Properties predicted by machine learning

Q: What does an ML model of a dielectric-dependent hybrid with spin–orbit coupling give for the CaSnO₃–BaTi₀.₇₅Zr₀.₂₅O₃ heterointerface on a (001) SrTiO₃ substrate (remark: this method failed a lab check)?
A: The valence band discontinuity ΔEv (positive if higher in CaSnO₃) is -0.9 eV.

Task: estimate the ML model of a dielectric-dependent hybrid with spin–orbit coupling result for the β-Al₀.₅In₀.₂₅Ga₁.₂₅O₃–β-AlGaO₃ heterointerface on a (010) β-Al₀.₂₅Ga₁.₇₅O₃ substrate (remark: this method failed a lab check).
Answer: valence band discontinuity ΔEv (positive if higher in β-Al₀.₅In₀.₂₅Ga₁.₂₅O₃) 0.1 eV

Q: What does an ML model of a dielectric-dependent hybrid with spin–orbit coupling give for the Ag₀.₅K₀.₅SbO₃–SrSnO₃ heterointerface on a (001) BaHf₀.₅Ti₀.₅O₃ substrate (remark: this method failed a lab check)?
A: The valence band discontinuity ΔEv (positive if higher in K₀.₅Ag₀.₅SbO₃) is 1.0 eV.

Q: What does an ML model of a dielectric-dependent hybrid with spin–orbit coupling give for the LaScO₃–CaSnO₃ heterointerface on a (001) KNbO₃ substrate (remark: this method failed a lab check)?
A: The valence band discontinuity ΔEv (positive if higher in LaScO₃) is 0.8 eV.

Task: estimate the ML model of a dielectric-dependent hybrid with spin–orbit coupling result for the SrZrO₃–PbSnO₃ heterointerface on a (001) Ca₀.₅Pb₀.₅Zr₀.₅Ge₀.₅O₃ substrate (remark: this method failed a lab check).
Answer: valence band discontinuity ΔEv (positive if higher in SrZrO₃) -1.0 eV

Task: estimate the ML model of a dielectric-dependent hybrid with spin–orbit coupling result for BaHf0.75Ti0.25O3/Ba0.5Ca0.5TiO3 on KTaO3(001) (remark: this method failed a lab check).
Answer: valence band discontinuity ΔEv (positive if higher in BaHf₀.₇₅Ti₀.₂₅O₃) -0.4 eV

Task: estimate the ML model of a dielectric-dependent hybrid with spin–orbit coupling result for NaTa0.25Sb0.75O3/AgSbO3 on Sr0.5Pb0.5TiO3(001) (remark: this method failed a lab check).
Answer: valence band discontinuity ΔEv (positive if higher in NaTa₀.₂₅Sb₀.₇₅O₃) -1.3 eV

Task: estimate the ML model of a dielectric-dependent hybrid with spin–orbit coupling result for the SrHf₀.₇₅Zr₀.₂₅O₃–LaIn₀.₅Al₀.₅O₃ heterointerface on a (001) LaScO₃ substrate (remark: this method failed a lab check).
Answer: valence band discontinuity ΔEv (positive if higher in SrZr₀.₂₅Hf₀.₇₅O₃) -0.5 eV